ML-r²SCAN on a learned potential's paths gives silicon diffusion via vacancies in HfTi₃Si₄ [Pm3̄m] (path: the easiest) a migration barrier of 1.01 eV.